ML-r²SCAN+rVV10 with HSE06 band edges gives Hg on In's site in AgHg2InTe4 (I-42m) (in the growth that favours it most) (remark: further charges may be stable) a formation energy ΔEf with the Fermi level at the center of the bandgap of 0.37 eV.
ML-r²SCAN+rVV10 with HSE06 band edges predicts that the point defect O_P in CuIn3P2Te2 (P-4m2) (growth conditions most conducive to defect formation) (remark: further charges may be stable) has a formation energy ΔEf with the Fermi level at the center of the bandgap of 2.37 eV.